- TiN(110)/1L-WSe2: ML-r2SCAN+rVV10 unrelaxed work of separation 1.03 J/m²
- melt-quenched amorphous (TiO2)0.693(Al2O3)0.307: ML-r2SCAN+rVV10 (remark: a learned potential made the glass) Young's modulus 142 GPa